Neural-network predictions:

1. amorphous Sb23As8Se69: ML-r²SCAN+rVV10 (remark: a learned potential made the glass) Young's modulus of elasticity 17.8 GPa
2. amorphous Li51B49 oxide: ML-r²SCAN+rVV10 (remark: a learned potential made the glass) Young's modulus of elasticity 59 GPa
3. amorphous Zn0.55Zr0.28Mg0.17O1.28: ML-r²SCAN+rVV10 (remark: a learned potential made the glass) Young's modulus of elasticity 108 GPa
4. W0.48Co0.37B0.15 glass: ML-r2SCAN (remark: a learned potential made the glass; the modulus is about 15% above a fully relaxed glass's) Young's modulus of elasticity 224 GPa
5. amorphous Co78Al12Ta10 oxide: ML-r²SCAN+rVV10 (remark: a learned potential made the glass) Young's modulus of elasticity 112 GPa
6. amorphous SnSiOx (Sn:Si = 75:25): ML-r²SCAN+rVV10 (remark: a learned potential made the glass) Young's modulus of elasticity 102 GPa
7. amorphous La0.49Hf0.43Y0.08O1.71: ML-r²SCAN+rVV10 (remark: a learned potential made the glass) Young's modulus of elasticity 103 GPa
8. amorphous Zr0.64Nb0.24Te0.06Ta0.06O2.15: ML-r²SCAN+rVV10 (remark: a learned potential made the glass) Young's modulus of elasticity 114 GPa
9. amorphous Ti0.52Ta0.21Al0.18Nb0.09O2.06: ML-r²SCAN+rVV10 (remark: a learned potential made the glass) Young's modulus of elasticity 112 GPa
10. amorphous Se51Zr49 oxide: ML-r²SCAN+rVV10 (remark: a learned potential made the glass) Young's modulus of elasticity 63 GPa
11. W0.71Mo0.13Ni0.08Zr0.08 glass: ML-r2SCAN (remark: a learned potential made the glass; the modulus is about 15% above a fully relaxed glass's) Young's modulus of elasticity 188 GPa
12. amorphous B0.43Si0.34Ca0.23O1.56: ML-r²SCAN+rVV10 (remark: a learned potential made the glass) Young's modulus of elasticity 55 GPa
13. Zr0.63P0.3Si0.07 glass: ML-r2SCAN (remark: a learned potential made the glass; the modulus is about 15% above a fully relaxed glass's) Young's modulus of elasticity 136 GPa
14. amorphous Na72Al13Zr12Mo3 oxide: ML-r²SCAN+rVV10 (remark: a learned potential made the glass) Young's modulus of elasticity 52.2 GPa
15. amorphous Al45N32Si23 oxide: ML-r²SCAN+rVV10 (remark: a learned potential made the glass) Young's modulus of elasticity 86 GPa
16. amorphous Al51Mg49 oxynitride with 18% N: ML-r²SCAN+rVV10 (remark: a learned potential made the glass) Young's modulus of elasticity 143 GPa